Estimated by a model fitted to DFT

crystal & theory & remark & result \\
\hline
orthorhombic CrSBr(001) with a hexagonal AlN(11-20) overlayer & surrogate r2SCAN+rVV10 & - & work of separation (WoS) 0.26 J/m² \\
rhombohedral RbDyO2(10-11) with a rhombohedral KErTe2(10-14) overlayer & surrogate r2SCAN+rVV10 & - & work of separation (WoS) 0.48 J/m² \\
trigonal HfS2(0001) with a cubic C(111) overlayer & surrogate r2SCAN+rVV10 & - & work of separation (WoS) 0.68 J/m² \\
tetragonal MgF2(101) with a hexagonal Ti2GaC(0001) overlayer & surrogate r2SCAN+rVV10 & this method failed a lab check: work of separation & work of separation (WoS) 1.5 J/m² \\
tetragonal CuPN2(100) with a hexagonal PbI2(0001) [4H polytype] overlayer & surrogate r2SCAN+rVV10 & - & work of separation (WoS) 0.51 J/m² \\
orthorhombic NbB(010) with an orthorhombic Hf3AlN(001) overlayer & surrogate r2SCAN+rVV10 & - & work of separation (WoS) 4.37 J/m² \\
P6/mmm SrPd5(10-10) on Fm-3m Co2MnSi(111) & surrogate r2SCAN+rVV10 & - & work of separation (WoS) 3.92 J/m² \\
cubic ZnS(110) with a hexagonal MoP(0001) overlayer & surrogate r2SCAN+rVV10 & this method failed a lab check: work of separation & work of separation (WoS) 2.32 J/m² \\
orthorhombic BeAl2O4(100) with a hexagonal SrPd5(10-10) overlayer & surrogate r2SCAN+rVV10 & this method failed a lab check: work of separation & work of separation (WoS) 2.18 J/m² \\
I4/mcm Co2B(101) on Fddd TiSi2(111) & surrogate r2SCAN+rVV10 & - & work of separation (WoS) 4.17 J/m² \\
Pm-3n V3Sn(111) on P63/mmc AuSn(0001) & surrogate r2SCAN+rVV10 & - & work of separation (WoS) 3.09 J/m² \\
Pm-3m CsPbCl3(110) on Pnma LaScO3(001) & surrogate r2SCAN+rVV10 & - & work of separation (WoS) 0.93 J/m² \\
tetragonal Cu2ZnSnSe4(100) with an orthorhombic SrNbO3(010) overlayer & surrogate r2SCAN+rVV10 & this method failed a lab check: work of separation & work of separation (WoS) 1.42 J/m² \\
V(110)/SnO2-terminated BaSnO3(001) (cubic perovskite type) stack & surrogate r2SCAN+rVV10 & this method failed a lab check: a work of adhesion's change between two substrates & interfacial cleavage energy 4.26 J/m² \\
orthorhombic Cu2GeTe3(121) with a tetragonal MnIr(112) overlayer & surrogate r2SCAN+rVV10 & - & work of separation (WoS) 2.27 J/m² \\
hexagonal Hf3Al3C5(0001) with a cubic YPd3(100) overlayer & surrogate r2SCAN+rVV10 & - & work of separation (WoS) 4.16 J/m² \\
orthorhombic Ag2SO4(111) with a rhombohedral Ni3Se2(11-20) overlayer & surrogate r2SCAN+rVV10 & this method failed a lab check: work of separation & work of separation (WoS) 1.55 J/m² \\
cubic PbTe(100) with a cubic ZrRu(100) overlayer & surrogate r2SCAN+rVV10 & this method failed a lab check: work of separation & work of separation (WoS) 2.62 J/m² \\
I4/m Ti5Se4(110) on P41212 Ti5Si4(001) & surrogate r2SCAN+rVV10 & - & work of separation (WoS) 2.33 J/m² \\
monoclinic TiS3(001) with a trigonal PtTe2(0001) overlayer & surrogate r2SCAN+rVV10 & this method failed a lab check: work of separation & work of separation (WoS) 0.35 J/m² \\
P63/mmc ZrNi3(0001) on F-43m GaSb(100) & surrogate r2SCAN+rVV10 & this method failed a lab check: work of separation & work of separation (WoS) 2.49 J/m² \\
tetragonal ZnSiAs2(100) with a tetragonal CaHI(001) overlayer & surrogate r2SCAN+rVV10 & - & work of separation (WoS) 0.19 J/m² \\
tetragonal IrO2(100) with a cubic PdSb2(110) overlayer & surrogate r2SCAN+rVV10 & - & work of separation (WoS) 1.94 J/m² \\
trigonal MgCl2(0001) with a monoclinic NbTe2(20-1) overlayer & surrogate r2SCAN+rVV10 & this method failed a lab check: work of separation & work of separation (WoS) 0.22 J/m² \\